Estimates for ideal, clean interfaces

Q: What does estimated r²SCAN+rVV10 give for Ni3P(110) covered by Ba2Nb5O9(001)?
A: The work of separation is 1.58 J/m².